Approximate values from a learned model for real and hypothetical materials (not simulated directly):

ML-r2SCAN+rVV10 gives a Zn(0001)/LaScO₃(100) (orthorhombic perovskite structure) stack (remark: this method failed a lab check) an ideal work of separation of 0.9 J/m². ML-r2SCAN+rVV10 predicts that an Au(001)/TiN(001) (rock salt structure) stack (remark: this method failed a lab check) has an ideal work of separation of 1.8 J/m². ML-r2SCAN+rVV10 predicts that a Rh(001)/N-ended Ta₂N(1̄21̄1) (ε-Fe2N structure) stack (remark: this method failed a lab check) has an ideal work of separation of 4.7 J/m². ML-r2SCAN+rVV10 predicts that an AgMg(110)/Ca-ended CaSnO₃(010) (orthorhombic perovskite structure) stack (remark: this method failed a lab check) has an ideal work of separation of 0.9 J/m². ML-r2SCAN+rVV10 predicts that Ta(110) on WO3(001) (monoclinic tungsten trioxide structure) (remark: this method failed a lab check) has an ideal work of separation of 2.8 J/m². ML-r2SCAN+rVV10 predicts that In(101) on NiSi(111) (MnP structure) (remark: this method failed a lab check) has an ideal work of separation of 1.8 J/m². ML-r2SCAN+rVV10 gives a Rh(001)/Sr-ended SrSnO₃(010) (orthorhombic perovskite structure) stack (remark: this method failed a lab check) an ideal work of separation of 1.2 J/m². ML-r2SCAN+rVV10 predicts that a CuAu(101)/SiO₂(0001) (quartz structure) stack (remark: this method failed a lab check) has an ideal work of separation of 0.3 J/m². ML-r2SCAN+rVV10 predicts that Sr(111) on W2B(101) (CuAl2 structure) (remark: this method failed a lab check) has an ideal work of separation of 2.3 J/m². ML-r2SCAN+rVV10 gives a La(111)/TaN(101̄1) (ε-TaN structure) stack (remark: this method failed a lab check) an ideal work of separation of 3.0 J/m². ML-r2SCAN+rVV10 predicts that a Pd(111)/Sr₂TiO₄(001) (K2NiF4 structure) stack (remark: this method failed a lab check) has an ideal work of separation of 1.1 J/m². ML-r2SCAN+rVV10 gives an Os(0001)/Hf-ended SrHfO₃(010) (orthorhombic perovskite structure) stack (remark: this method failed a lab check) an ideal work of separation of 1.6 J/m². ML-r2SCAN+rVV10 gives a Pt(001)/SnO(001) (litharge structure) stack (remark: this method failed a lab check) an ideal work of separation of 2.6 J/m². ML-r2SCAN+rVV10 gives Pd(111) on HfN(110) (rock salt structure) (remark: this method failed a lab check) an ideal work of separation of 4.2 J/m². ML-r2SCAN+rVV10 predicts that a Pt(001)/MoB(112) (α-MoB structure) stack (remark: this method failed a lab check) has an ideal work of separation of 4.7 J/m². ML-r2SCAN+rVV10 gives a W(110)/W₂C(111) (ζ-Fe2N structure) stack (remark: this method failed a lab check) an ideal work of separation of 4.6 J/m². ML-r2SCAN+rVV10 gives a Cr(110)/TiSi-ended Ti₅Si₃(0001) (Mn5Si3 structure) stack (remark: this method failed a lab check) an ideal work of separation of 3.7 J/m². ML-r2SCAN+rVV10 gives a Cd(0001)/OsO₂(110) (rutile structure) stack (remark: this method failed a lab check) an ideal work of separation of 1.5 J/m². ML-r2SCAN+rVV10 predicts that a Ni(111)/SrVO₃(110) (cubic perovskite structure) stack (remark: this method failed a lab check) has an ideal work of separation of 1.5 J/m². ML-r2SCAN+rVV10 predicts that a V(110)/ZrSiO₄(101) (zircon structure) stack (remark: this method failed a lab check) has an ideal work of separation of 2.1 J/m². ML-r2SCAN+rVV10 gives Ta(110) on SnO2(110) (rutile structure) (remark: this method failed a lab check) an ideal work of separation of 3.5 J/m². ML-r2SCAN+rVV10 predicts that a CuPd(110)/LaAlO₃(112̄0) (rhombohedral perovskite structure) stack (remark: this method failed a lab check) has an ideal work of separation of 1.4 J/m². ML-r2SCAN+rVV10 gives an Al(111)/ZrO₂(1̄11) (baddeleyite structure) stack (remark: this method failed a lab check) an ideal work of separation of 1.1 J/m². ML-r2SCAN+rVV10 gives a Sb(0001)/SnO₂(100) (rutile structure) stack (remark: this method failed a lab check) an ideal work of separation of 0.4 J/m².